Estimates, from a fitted model

Columns: ML-estimated elastic constant C12 [gigapascals]; ML-estimated formation enthalpy [eV per atom]
GeC [P63mc]: 105, 0.12
NaSb2Br6Cl: 9.6, -0.92
Rb$_{3}$Ag$_{3}$PbIBr$_{7}$: 17.4, -1.11
Ga$_{2}$La$_{3}$CrO$_{9}$: 120, -3.09
NaRb2SbCl6: 12.0, -1.69
Co$_{3}$Al$_{2}$(GeO$_{4}$)$_{3}$: 131, -2.18
Fe0.1Mn0.9: 68, -0.06
Cd$_{12}$Ti$_{17}$(B$_{4}$O$_{29}$)$_{2}$: 119, -2.67
Fe$_{0.96}$Ni$_{3.04}$: 151, -0.11
Rb$_{3}$Eu$_{9}$TlNiF$_{33}$: 36.1, -3.73
Cs$_{4}$Cu$_{4}$PtF$_{16}$: 19.2, -2.25
HfGa$_{12}$: 44.5, -0.18
Y$_{2}$V$_{3}$FeAg$_{2}$Au$_{3}$: 90, -0.28
GdTi$_{15}$Al$_{3}$Sn$_{6}$: 76, -0.47
CdCl$_{0.08}$F$_{1.92}$: 64, -2.41
Ti0.91N0.09: 95, -0.41
Ti$_{12}$SbO$_{22}$: 131, -3.15
Zr3As4: 61, -1.14
Ta3Cl8: 16.3, -1.44
HGdO$_{2}$ [I4$_{1}$/amd, no. 141]: 78, -2.83
Ag$_{0.95}$Au$_{0.05}$: 92, 0.00
NaSc0.99In0.01F4: 38.5, -3.86
SbF5: 6.3, -2.26
GeB2Mo5: 163, -0.36